Estimates for ideal, clean interfaces

ML-estimated r2SCAN+rVV10 predicts that a P6_3/mcm Zr5Al3C(0001)/C2/m As2Te3(001) junction (remark: this method failed a lab check: work of separation) has an interface separation energy of 2.88 J m⁻².